ML-DFT-r2SCAN gives titanium tantalum aluminum boride (TiTa2AlB4) [#194] a lowest free-carrier plasma energy of 3.44 eV.
ML-DFT-r2SCAN predicts that La2ScOs9 intermetallic [#166] has a lowest free-carrier plasma energy of 2.81 eV.
ML-DFT-r2SCAN predicts that LaAuPtAl [R3m] has a lowest free-carrier plasma energy of 3.54 eV.
ML-DFT-r2SCAN predicts that MgAg2Sn [P4/mmm] has a lowest free-carrier plasma energy of 6.70 eV.
ML-DFT-r2SCAN predicts that La2Tb4Ni9Pd3 intermetallic [#107] has a lowest free-carrier plasma energy of 1.93 eV.
ML-DFT-r2SCAN predicts that Zr4AlGe [I422] has a lowest free-carrier plasma energy of 2.83 eV.
ML-DFT-r2SCAN predicts that scandium hafnium aluminum phosphide (Sc2HfAlP4) [#10] has a lowest free-carrier plasma energy of 3.78 eV.
ML-DFT-r2SCAN gives Ca2Zr5AlZn3Mo2 [#139] a lowest free-carrier plasma energy of 1.75 eV.
ML-DFT-r2SCAN gives Nb5Ga3FeRu6Rh [#156] a lowest free-carrier plasma energy of 1.43 eV.
ML-DFT-r2SCAN gives Ca2ScPd4Al3 intermetallic [#115] a lowest free-carrier plasma energy of 2.66 eV.
ML-DFT-r2SCAN gives ThInSi4Pd4 [#1] a lowest free-carrier plasma energy of 2.91 eV.
ML-r2SCAN+rVV10 predicts that Bi4Se2Te [#166] has a lowest free-carrier plasma energy of 0.65 eV.
ML-DFT-r2SCAN predicts that Y3Zn5Ga4Sb2Rh3 [#189] has a lowest free-carrier plasma energy of 2.54 eV.
ML-DFT-r2SCAN predicts that Ti3Al18In3CuGe5 [#11] has a lowest free-carrier plasma energy of 2.20 eV.
ML-DFT-r2SCAN predicts that Ba2AuMg3In4 intermetallic [#115] has a lowest free-carrier plasma energy of 3.37 eV.
ML-DFT-r2SCAN predicts that Ca2YNi3W6 intermetallic [#166] has a lowest free-carrier plasma energy of 2.43 eV.
ML-DFT-r2SCAN gives Sr2MgPt2 [C2/m] a lowest free-carrier plasma energy of 2.73 eV.
ML-DFT-r2SCAN predicts that WZnPt2 intermetallic [#139] has a lowest free-carrier plasma energy of 4.16 eV.
ML-DFT-r2SCAN predicts that SrTi5SiGeC3 [#187] has a lowest free-carrier plasma energy of 1.76 eV.
ML-DFT-r2SCAN predicts that MoCdRh intermetallic [#189] has a lowest free-carrier plasma energy of 3.20 eV.
ML-r2SCAN+U predicts that chromium molybdenum oxide (CrMo2O6) [#136] has a lowest free-carrier plasma energy of 0.88 eV.
ML-r2SCAN+rVV10 gives BaWSi [P-6m2] a lowest free-carrier plasma energy of 1.34 eV.
ML-DFT-r2SCAN gives Y2TiRh3 [P63/mmc] a lowest free-carrier plasma energy of 2.67 eV.
ML-DFT-r2SCAN predicts that La2YNi4Ga2 intermetallic [#12] has a lowest free-carrier plasma energy of 2.37 eV.